Estimates for ideal, clean interfaces

SrPd2(111) (Fd-3m) with a NdHg(111) (Pm-3m) overlayer by ML-r2SCAN+rVV10 -> interfacial work of separation 2.39 J m-2
Nb(110) (Im-3m) with a HfTe5(010) (Cmcm) overlayer by ML-r2SCAN+rVV10 -> interfacial work of separation 1.78 J m-2